Estimates from a network trained on simulations for known or invented materials (not calculations)

We ran ML-r²SCAN on amorphous Nb–Hf–O (16 at.% Nb, 14.7 at.% Hf and 69.3 at.% O) (remark: a learned potential made the glass) and found that its static dielectric constant is 20. We ran ML-r²SCAN on amorphous InSiSe (atomic ratio In:Si:Se = 13:42:45) (remark: a learned potential made the glass) and found that its static dielectric constant is 13. When amorphous Mg52In37Hf11 oxide is calculated with ML-r²SCAN (remark: a learned potential made the glass), the static dielectric constant is 14. When amorphous InAsTe (atomic ratio In:As:Te = 19:25:56) is calculated with ML-r²SCAN (remark: a learned potential made the glass), the static dielectric constant is 23. We ran ML-r²SCAN on amorphous Ta–Ti–Bi–O (16.5 at.% Ta, 8.6 at.% Ti, 6.7 at.% Bi and 68.3 at.% O) (remark: a learned potential made the glass) and found that its static dielectric constant is 24. We ran ML-r²SCAN on amorphous GeAsSe (atomic ratio Ge:As:Se = 51:18:31) (remark: a learned potential made the glass) and found that its static dielectric constant is 21. When amorphous AsTeSe (atomic ratio As:Te:Se = 3:64:33) is calculated with ML-r²SCAN (remark: a learned potential made the glass), the static dielectric constant is 29. When amorphous Si–Zr–Li–O (20.4 at.% Si, 9.8 at.% Zr, 6.2 at.% Li and 63.6 at.% O) is calculated with ML-r²SCAN (remark: a learned potential made the glass), the static dielectric constant is 8. When amorphous Hf–La–O–N (22.9 at.% Hf, 18 at.% La, 31.9 at.% O and 27.2 at.% N) is calculated with ML-r²SCAN (remark: a learned potential made the glass), the static dielectric constant is 25. We ran ML-r²SCAN on amorphous Ti–Ta–Al–O (17.1 at.% Ti, 10.7 at.% Ta, 4.5 at.% Al and 67.7 at.% O) (remark: a learned potential made the glass) and found that its static dielectric constant is 21. We ran ML-r²SCAN on amorphous Al–Ti–Hf–O (20.6 at.% Al, 12.9 at.% Ti, 3.3 at.% Hf and 63.2 at.% O) (remark: a learned potential made the glass) and found that its static dielectric constant is 15. When amorphous Al–Te–O (32.6 at.% Al, 6.2 at.% Te and 61.2 at.% O) is calculated with ML-r²SCAN (remark: a learned potential made the glass), the static dielectric constant is 10.